triclinic C₈H₉FN₆O [P-1, no. 2]
functional: ML-r2SCAN+rVV10
mh*: 8.4 mₑ

monoclinic Y₂GaAlO₆ [P2₁/c, no. 14]
functional: ML-r2SCAN
mh*: 2.56 mₑ

orthorhombic (NH₄)₄P₄Y₈·2H₂O [Pbam, no. 55]
functional: ML-r2SCAN+rVV10
mh*: 0.84 mₑ

ZnSbAsO6 [P-31c]
functional: ML-r2SCAN
mh*: 3.6 mₑ

tetragonal LiLa₂MnO₆ [I4/mmm, no. 139]
functional: ML-r2SCAN+U
mh*: 3.3 mₑ

rhombohedral MnZrO₃ [R-3, no. 148]
functional: ML-r2SCAN
mh*: 8.3 mₑ

monoclinic Ga₂SnTe₃PdS₃ [Cc, no. 9]
functional: ML-r2SCAN+rVV10
mh*: 0.95 mₑ

tetragonal Fr₂ZnF₄ [I4/mmm, no. 139]
functional: ML-r2SCAN
mh*: 2.94 mₑ

triclinic C₂₄H₁₆FeO₁₀Se₂ [P-1, no. 2]
functional: ML-r2SCAN+rVV10
mh*: 20.9 mₑ

tetragonal Ba₄FeO₅ [I4/m, no. 87]
functional: ML-r2SCAN, averaged at 300 K, over all directions
mean hole effective mass mh*: 6.8 mₑ

monoclinic Mg₂PbO₄ [C2/c, no. 15]
functional: ML-r2SCAN
mh*: 3.16 mₑ

monoclinic Sr₆Bi₂SbI₃ [C2/m, no. 12]
functional: ML-r2SCAN+rVV10
mh*: 1.25 mₑ